formula & functional & remark & work of adhesion (capped at twice the metal surface energy) [J m-2] \\
\hline
Na(110)/MoSi-terminated W5Si3-structured Mo5Si3(110) & ML-r²SCAN+rVV10 & this method failed a lab check & 0.5 \\
Cu(001)/C49-structured ZrSi2(001) & ML-r²SCAN+rVV10 & this method failed a lab check & 2.9 \\